# Properties predicted by machine learning

Within ML-HSE06 with spin–orbit coupling, the In0.625Ga0.375As0.9375Sb0.0625/In0.75Ga0.25As0.875P0.125 heterojunction grown on In0.125Al0.875Sb(001) (remark: this method failed a lab check) is found to have a barrier height for holes going from In0.625Ga0.375As0.9375Sb0.0625 to In0.75Ga0.25As0.875P0.125 of 0.10 eV.
Within ML-HSE06 with spin–orbit coupling, the In0.125Al0.875As0.375P0.625/Al0.1875Ga0.8125As heterojunction grown on AlP0.6875Sb0.3125(001) (remark: this method failed a lab check) is found to have a barrier height for holes going from In0.125Al0.875As0.375P0.625 to Al0.1875Ga0.8125As of -0.60 eV.
Within ML-HSE06 with spin–orbit coupling, the GaSb/Hg0.4375Mg0.5625Te heterojunction grown on InSb(110) (remark: this method failed a lab check) is found to have a barrier height for holes going from GaSb to Hg0.4375Mg0.5625Te of 0.94 eV.
Within ML-HSE06 with spin–orbit coupling, the Zn0.125Cd0.875S0.5Te0.5/Al0.9375Ga0.0625Sb heterojunction grown on In0.25Al0.75Sb(001) (remark: this method failed a lab check) is found to have a barrier height for holes going from Zn0.125Cd0.875S0.5Te0.5 to Al0.9375Ga0.0625Sb of -0.76 eV.
the In0.1875Al0.125Ga0.6875Sb/InAs heterojunction grown on GaSb(001) was studied in ML-HSE06 with spin–orbit coupling (remark: this method failed a lab check), where its barrier height for holes going from In0.1875Al0.125Ga0.6875Sb to InAs equals 0.60 eV.
the In0.875Ga0.125P/In0.25Al0.75As heterojunction grown on GaAs(110) was studied in ML-HSE06 with spin–orbit coupling (remark: this method failed a lab check), where its barrier height for holes going from In0.875Ga0.125P to In0.25Al0.75As equals -0.02 eV.
the Hg0.625Zn0.375S/Zn0.1875Mg0.8125Se heterojunction grown on InP(001) was studied in ML-HSE06 with spin–orbit coupling (remark: this method failed a lab check), where its barrier height for holes going from Hg0.625Zn0.375S to Zn0.1875Mg0.8125Se equals 0.61 eV.
the Zn0.4375Cd0.5625Se/Zn0.25Mg0.75Se heterojunction grown on InP(001) was studied in ML-HSE06 with spin–orbit coupling (remark: this method failed a lab check), where its barrier height for holes going from Zn0.4375Cd0.5625Se to Zn0.25Mg0.75Se equals 0.62 eV.
the GaAs0.625Sb0.375/MgS0.4375Te0.5625 heterojunction grown on InP(001) was studied in ML-HSE06 with spin–orbit coupling (remark: this method failed a lab check), where its barrier height for holes going from GaAs0.625Sb0.375 to MgS0.4375Te0.5625 equals 1.19 eV.
Within ML-HSE06 with spin–orbit coupling, Hg0.6875Cd0.3125Te/MgTe on CdTe(110) (remark: this method failed a lab check) is found to have a barrier height for holes going from Hg0.6875Cd0.3125Te to MgTe of 1.00 eV.
the In0.25Al0.125Ga0.625As/ZnSe0.8125Te0.1875 heterojunction grown on InP(001) was studied in ML-HSE06 with spin–orbit coupling (remark: this method failed a lab check), where its barrier height for holes going from In0.25Al0.125Ga0.625As to ZnSe0.8125Te0.1875 equals 0.54 eV.
the In0.25Al0.4375Ga0.3125As/AlAs heterojunction grown on In0.018Ga0.982As(110) was studied in ML-HSE06 with spin–orbit coupling (remark: this method failed a lab check), where its barrier height for holes going from In0.25Al0.4375Ga0.3125As to AlAs equals 0.45 eV.